These calculated values have been blurred a little, so none is exact

A nearest-neighbor pair of W at a Hf site and C at an O site in monoclinic HfO2 was studied in approximate HSE06 (remark: C_O–W_Hf(+5) has rearranged away from the named sites; the host may rearrange around C_O–W_Hf(+4); C_O–W_Hf can rearrange into a lower defect), where its location of ε(+5/+4) above the valence band edge equals 2.43 eV.

Vacancy-mediated Y_Zr (V_Zr partner) in charge state -5 in monoclinic ZrO2 was studied in approximate r2SCAN (remark: The guest and the vacancy have formal charges of one sign, so they may repel, and be kept together only by the definition), where its migration barrier (along [0 0 1]) equals 2.93 eV.

Within approximate HSE06, Bi_Si–V_Si pair [-1] in SiC (space group F-43m) (3C, unpaired electrons: 2) (remark: The final single points moved r2SCAN's barrier by +0.19 eV, so it depends on the k-points, or on which electronic state a run finds; At the lowest form or the saddle a carrier is only weakly bound, and spreads over much of the supercell; In HSE06 the form with 0 unpaired electrons is 0.09 eV lower, and its own barrier is 4.93 eV) is found to have an energy barrier for diffusion (excluding formation) (in all three dimensions) of 4.59 eV.

A complex of germanium replacing a gallium atom and a hydrogen interstitial in beta-Ga2O3 (space group C2/m) was studied in approximate HSE06, where its defect-pair binding energy for Ge_Ga(+1) + H_i(+1) → Ge_Ga–H_i(+2) equals -0.39 eV.

The -1 state of the interstitial P atom in Al2O3 (space group C2/m) (θ-phase) was studied in approximate HSE06 (remark: The lowest form's or the saddle's largest moves, in the smaller cell and then in HSE06, add up to over 0.8 Å, so HSE06's value is less sure), where its kinetic barrier to long-range diffusion (along [0 1 0]) equals 0.7 eV.

A complex of a vacant Si site and interstitial H in Si-I was studied in approximate HSE06, where its fixed-charge binding energy (q = 0) equals 2.7 eV.